# Neural-network predictions

We ran ML-r2SCAN meta-GGA on a pair of C_Cr and Cr_C antisite defects in monoclinic Y2MoCrC3 [Cm, no. 8] (charge: 0) and found that its energy to exchange two nearby atoms is 4.69 eV.

When cubic V6CoSi [Pm-3, no. 200] is calculated with ML-r2SCAN, quasi-harmonic to first order, the mean linear thermal expansion at 300 K by r2SCAN is 7.3 10⁻⁶/K.

When monoclinic Y5Ag2Sb [C2/c, no. 15] is calculated with ML-r2SCAN meta-GGA, the bulk modulus is 60 GPa.

We ran ML-r2SCAN meta-GGA on monoclinic Cs2NaAsO4 [P21/m, no. 11] and found that its static dielectric constant is 7.8.

When Se migration by the vacancy mechanism in TlAgUSe3 [Cmcm] (path: the easiest) is calculated with ML-r2SCAN+rVV10 on a learned potential's paths, the migration barrier is 0.79 eV.

When Ti2ZrC [Cmmm] is calculated with ML-r2SCAN meta-GGA, the shear modulus is 68 GPa.

When a Se-on-Hg antisite defect in orthorhombic Zn8Hg4Se9S3 [Pmn21, no. 31] (defect formation energy minimized over growth conditions) is calculated with ML-r2SCAN+rVV10 with HSE06 band edges (remark: further charges may be stable), the formation energy with Fermi level in mid gap is 1.37 eV.

When orthorhombic Cs2Ir5O10(001) [Amm2, no. 38] is calculated with ML-r2SCAN meta-GGA, the work function is 1.99 eV.

When monoclinic KPrP4O12 [C2/c, no. 15] is calculated with ML-r2SCAN meta-GGA, the hole mass is 14.3 m_e.

When 34.1Ta2O5·24.6P2O5·41.3SiO2 glass is calculated with ML-r2SCAN+rVV10 (remark: a learned potential made the glass), the Young's modulus is 70 GPa.

When orthorhombic La9Nb10Al6Fe6Rh6 [Immm, no. 71] is calculated with ML-r2SCAN meta-GGA, the predicted band gap is 0.00 eV.

When the (101) surface of Y7ScV8O32 [I-4] is calculated with ML-r2SCAN meta-GGA, the ionization energy is 6.75 eV.

We ran ML-r2SCAN+rVV10 on Nb(110) on Al2SiO5(101) (andalusite structure) (remark: this method failed a lab check) and found that its work of separation is 1.44 J/m².

We ran ML-r2SCAN meta-GGA on Ba3Al2SiO8 [P-3m1] and found that its hole mass is 4.0 m_e.

We ran ML-r2SCAN meta-GGA on La2PtGe3 [P6/mmm] and found that its shear modulus is 54 GPa.

When the (331) surface of Sc11UC8O3 [Fm-3m] is calculated with ML-RPBE, the adsorption energy of C by RPBE is 1.76 eV.